Machine-learning estimates, not calculations

| Compound | Space group | Case | Theory | Result |
|---|---|---|---|---|
| alpha-quartz SiO<sub>2</sub> | P3<sub>2</sub>21 | complex of an O-site vacancy and substitutional Y on the Si site | estimated HSE06 | E<sub>bind</sub> for neutral pair from neutral constituents (> 0 is attractive) 3.1 eV |
| α-SnO | - | complex of the F interstitial and substitutional As on the Sn site | ML-predicted HSE06 | E<sub>bind</sub> for As<sub>Sn</sub><sup>+</sup> + F<sub>i</sub><sup>-</sup> -> (As<sub>Sn</sub>–F<sub>i</sub>)<sup>0</sup> (> 0 is attractive) 0.45 eV |
| InGaZnO<sub>4</sub> | P2/m | complex of an O-site vacancy and substitutional Te on the O site, ordered alloy | ML-estimated HSE06 | E<sub>bind</sub> for Fermi level at the valence band maximum (> 0 is attractive) -1.08 eV |
| AlN | - | complex of substitutional Ti on the Al site and substitutional Mo on the Al site | ML-HSE06 | E<sub>bind</sub> for Mo<sub>Al</sub><sup>-</sup> + Ti<sub>Al</sub><sup>0</sup> -> (Mo<sub>Al</sub>–Ti<sub>Al</sub>)<sup>-</sup> (> 0 is attractive) 0.74 eV |
| hexagonal La<sub>2</sub>O<sub>3</sub> | P-3m1 | complex of substitutional S on the O site and substitutional C on the O site | ML-HSE06 | E<sub>bind</sub> for C<sub>O</sub><sup>2-</sup> + S<sub>O</sub><sup>0</sup> -> (C<sub>O</sub>–S<sub>O</sub>)<sup>2-</sup> (> 0 is attractive) 0.26 eV |
| Si | - | complex of Ge at a substitutional site and As at a substitutional site | ML-predicted HSE06 | E<sub>bind</sub> for neutral pair from neutral constituents (> 0 is attractive) -0.01 eV |
| GaN | - | complex of the O interstitial and the Na interstitial | ML-estimated HSE06 | E<sub>bind</sub> for Na<sub>i</sub><sup>+</sup> + O<sub>i</sub><sup>2-</sup> -> (Na<sub>i</sub>–O<sub>i</sub>)<sup>-</sup> (> 0 is attractive) 1.39 eV |
| tetragonal GeO<sub>2</sub> | - | complex of the Li interstitial and substitutional F on the O site | ML-HSE06 | E<sub>bind</sub> for Fermi level in the middle of the gap (> 0 is attractive) -0.32 eV |